Neural-network predictions for known or invented materials (not simulated directly).

formula & functional & remark & Schottky barrier Φ_n [eV] \\
\hline
InGaAs₂(110) with a LaZn₄ overlayer & ML-r2SCAN with HSE06 band edges & this method failed a lab check & -0.16 \\
β-Ga₂O₃(2̄01) with a RhSn overlayer & ML-r2SCAN with HSE06 band edges & this method failed a lab check & 0.71 \\
BAs(110) with a LaSn₃ overlayer & ML-r2SCAN with HSE06 band edges & this method failed a lab check & 1.62 \\
InP(001) with a NbRh₃ overlayer & ML-r2SCAN with HSE06 band edges & this method failed a lab check & 0.43 \\
CdTe(001) with a GdSi₂ overlayer & ML-r2SCAN with HSE06 band edges & this method failed a lab check; 4f levels left out & 0.23 \\
AlGaN₂(101̄0) with a Pd₅B₂ overlayer & ML-r2SCAN with HSE06 band edges & this method failed a lab check & 1.85 \\
LuSi on AlAs(110) & ML-r2SCAN with HSE06 band edges & this method failed a lab check & 0.70 \\
ZnTe(001) with a CaAl₂ overlayer & ML-r2SCAN with HSE06 band edges & this method failed a lab check & 0.66 \\